Estimated by a model fitted to DFT

compound	functional	work of separation [J/m2]
MnPd(101) [P4/mmm] grown on Au(100) [Fm3̄m]	ML-estimated r2SCAN+rVV10	2.9